We used a machine-learned model to estimate what the named method would give for every value below; these are not calculations or measurements. Some random noise has been added.

If you need the relaxed interfacial work of separation for the Au(001)-on-IrO2(100) (rutile structure) interface carrying a sheet density of 5.9e14 F atoms per cm² (remark: this method has passed no lab check, and failed one on pairs that react), ML-estimated r2SCAN+rVV10 gives about 1.8 J/m².
Using ML-estimated HSE06, we find that the stepwise interstitial binding energy for an interstitial H atom held at the vacancy-dopant cluster Sb3V in Si (Fd-3m) (remark: all defects neutral) is 2.5 eV.
Applied to Hf at a site normally held by Y in the first coordination shell of a single C atom replacing O in bixbyite Y2O3, ML-estimated HSE06 gives the neutral-state binding energy as about 3.4 eV.
Within ML-estimated r2SCAN, the work of separation (relaxed separated slabs minus the joined interface, per unit area, with the impurity on its preferred side) for the interface between Rh(111) and rutile-type OsO2(101) containing 1.0e15 C atoms per square centimetre (remark: not checked against measurements) comes to 1.8 J/m2.
Going by ML-estimated HSE06, the binding energy (neutral pair relative to its separate neutral parts, positive if bound) for a single Pt interstitial and Ag on the Si sublattice side by side in SiC (P63mc) should be 4.2 eV.
The ML-estimated HSE06 total association energy (energy released when the vacancy and all dopants come together, all species neutral) for a vacancy whose nearest neighbours include three Mg and one Be in silicon is 6.18 eV.
The short answer is that the ML-estimated HSE06 trap binding energy (last interstitial only, all species neutral, positive if trapped) for Ru at an interstitial site added to the vacancy-dopant cluster SiV in Ge (Fd-3m) is 4.18 eV.
With exchange and correlation described by ML-estimated r2SCAN, the dopant segregation energy (positive if the dopant prefers the semiconductor interior to every interface site) for a single Nb interstitial at the junction of Nb3Au2 and Ge(001) (remark: an idealized interface) is -2.58 eV.
In the case of the Ta interstitial paired with the Li_i defect at nearest-neighbour distance in bulk 2H-WSe2 (remark: all defects neutral), the defect-pair binding energy from ML-estimated HSE06 is 0.45 eV.
Method: ML-estimated HSE06; property: pair binding energy (neutral charge states, negative if unbound); structure: the 1NN complex of an interstitial Pt atom with Ba on the Si sublattice in silicon; value: 2.96 eV.
The ML-estimated r2SCAN+rVV10 data give the work of separation (relaxed separated slabs minus the joined interface, per unit area, with the impurity on its preferred side) for an interface holding B at a coverage of 0.46 ML between Os(0001) and CaF2(111) (fluorite structure) (remark: this method failed a lab check: a work of adhesion's change between two substrates) as 0.71 J/m².
For the dopant segregation energy (positive if the dopant prefers the semiconductor interior to every interface site) for C on the Si sublattice at an interface site in the TaNi3/Si(001) stack (remark: an idealized interface), the ML-estimated r2SCAN value is -0.3 eV.
Note that the ML-estimated HSE06 binding energy (neutral pair relative to its separate neutral parts, positive if bound) for substitutional Sn on the Si site and an extra Na atom between lattice sites on neighbouring sites in SiGe, ordered as zinc blende (the real alloy is random) is 0.4 eV.
For the first-neighbour pair formed by As at a site normally held by Se and an empty W lattice site in monolayer WSe2, ML-estimated HSE06 gives the pair dissociation energy (energy needed to split the neutral pair into isolated neutral defects) as 0.8 eV.
In ML-estimated r2SCAN, the segregation energy (energy change on moving the dopant from inside the semiconductor to its most stable interface site) associated with interstitial Cu at the interface of Mo3Si on Ge(110) (remark: an idealized interface) is -1.6 eV.
